Machine-learning estimates, not calculations

* yttrium(0001) bonded to cobalt disilicide (110): ML-r2SCAN+rVV10 (remark: this method has passed no lab check, and failed one on pairs that react) work of separation 3.32 J/m²
* cubic Co2MnSi(111)/monoclinic Ta6S(001) stack: ML-r2SCAN+rVV10 work of separation 4.87 J/m²